Estimated by a model fitted to DFT

crystal & functional & interfacial work of separation [J/m^2] \\
\hline
GaAs(111)B deposited on PbI2(0001) [4H polytype] & ML-r2SCAN+rVV10 & 0.2 \\